formula	functional	remark	hole barrier from the first layer into the second [eV]
In0.4375Ga0.5625As/Zn0.4375Cd0.3125Mg0.25Se on InP(110)	ML-HSE06 + spin-orbit coupling	this method failed a lab check	1.1